Approximate values from a learned model for materials that may not exist (not first-principles results)

* (103̄) SrSnAs₂ surface (P2₁/c, No. 14), from the bulk band edges: ML-HSE06 VBM depth below vacuum 4.2 eV